Surrogate-model predictions

According to estimated HSE06, Nb_Ge-Zn_Ge in alpha-quartz GeO2 has a pair binding energy (energy released on pairing) for Nb_Ge (q = +1) + Zn_Ge (q = -1) -> (Nb_Ge-Zn_Ge) (q = 0) of 1.34 eV.

At the ML-estimated r2SCAN level, vacancy-assisted diffusion of substitutional barium on aluminum sites in zinc blende AlAs (q = -4) shows a migration barrier of 2.42 eV.